Estimates, from a fitted model

Columns: ML-estimated total thermal conductivity [W/(m K)]; ML-estimated volume per atom [Å³ per atom]; ML-estimated characteristic Debye temperature [K]; ML-estimated shear modulus [GPa]
NbInCo: 6.9 16.52 330 67
La4Ba5Mn2As5P4: 1.2 28.6 230 30
ordered Sr0.5Ca0.5S (R-3m, No. 166): 6.7 25.0 367 38
Sm3Bi5O12: 1.4 16.35 282 39
NbSe: 21 17.61 354 78
Pb0.97Ba0.03F2: 1.1 17.57 213 22
LaSbSe2S (P4/nmm, No. 129): 1.0 26.5 212 24
K6YF9: 2.0 18.78 313 16
ZnScGaS4: 2.4 20.4 348 32
KBeP: 12 21.4 440 30
B0.95In0.05Sb: 90 18.39 430 75
Zn0.82Mg0.18Se: 4.3 23.3 266 25
Tl3SnCl5: 0.39 29.6 135 9
Cu2Te2P: 2.4 22.3 193 18
Ca4ErIn3O10: 2.2 13.73 428 55
Al0.16Ga1.84GeS (I-42d, No. 122): 2.9 22.1 326 34